Within ML-r2SCAN meta-GGA, Cu3Pa [P21/m] is found to have a shear modulus of 39.9 GPa.
CrBi2S4 [P-6m2] was studied in ML-r2SCAN+rVV10, where its shear modulus equals 15.2 GPa.